Calculated results with some random noise added

Calculations on a single C atom replacing O as a nearest neighbour of substitutional Si on the Hf site in monoclinic HfO2 (space group P21/c) with approximate HSE06 (remark: C_O–Si_Hf(+6) has rearranged away from the named sites; C_O–Si_Hf(+6) may not be converged) yield a distance of the +6/+4 level below the conduction band of 4.01 eV.